Estimated by a model fitted to DFT

Calculations on P63/mmc Be(10-11) on P21/m Nb2Se3(10-1) with ML-predicted r²SCAN+rVV10 yield a work of separation per unit area of 0.53 J/m^2. With ML-predicted r²SCAN+rVV10, we obtain for the cubic Pd(111)/orthorhombic OsP$_{2}$(010) interface (remark: this method failed a lab check: work of separation) a work of separation per unit area of 3.63 J/m^2. Calculations on the tetragonal Cu$_{2}$CdSnS$_{4}$(001)/cubic Cu$_{3}$NbSe$_{4}$(110) interface with ML-predicted r²SCAN+rVV10 yield a work of separation per unit area of 0.53 J/m^2. Calculations on the cubic FeSi(110)/cubic NbFeSb(110) interface with ML-predicted r²SCAN+rVV10 yield a work of separation per unit area of 4.11 J/m^2. With ML-predicted r²SCAN+rVV10, we obtain for the cubic MgCu$_{2}$(110)/cubic CdS(110) interface (remark: this method failed a lab check: work of separation) a work of separation per unit area of 1.47 J/m^2. Calculations on Sc(0001) on ZrO2(111) (baddeleyite structure) with ML-predicted r²SCAN+rVV10 (remark: this method failed a lab check: a work of adhesion's change between two substrates) yield an interface separation energy of 2.22 J/m^2. With ML-predicted r²SCAN+rVV10, we obtain for the orthorhombic Ag$_{2}$O$_{3}$(010)/cubic C(110) interface a work of separation per unit area of 4.12 J/m^2. Calculations on the orthorhombic Cr$_{3}$C$_{2}$(001)/trigonal Co$_{2}$AlSi$_{2}$(0001) interface with ML-predicted r²SCAN+rVV10 yield a work of separation per unit area of 3.9 J/m^2. Calculations on the orthorhombic Ru$_{5}$Si$_{3}$(010)/cubic NbC(100) interface with ML-predicted r²SCAN+rVV10 yield a work of separation per unit area of 2.95 J/m^2. Calculations on the cubic C(111)/tetragonal SrAu$_{2}$O$_{4}$(110) interface with ML-predicted r²SCAN+rVV10 yield a work of separation per unit area of 2.79 J/m^2. Calculations on the cubic V(110)/tetragonal TeO$_{2}$(110) interface with ML-predicted r²SCAN+rVV10 (remark: this method failed a lab check: work of separation) yield a work of separation per unit area of 4.65 J/m^2. Calculations on the hexagonal Ti$_{3}$AlC$_{2}$(0001)/tetragonal NbAs(101) interface with ML-predicted r²SCAN+rVV10 yield a work of separation per unit area of 3.7 J/m^2.